Formula, Symmetry, Functional, Incompressibility [GPa]
MnCu4Zn, Cmmm, ML-DFT-r2SCAN, 137
Mg2MnWN4, P21/m, ML-DFT-r2SCAN, 166
Li2Sb2O5, P4/mmm, ML-r2SCAN+U, 102
LaYPt2Mn2, P-3m1, ML-DFT-r2SCAN, 90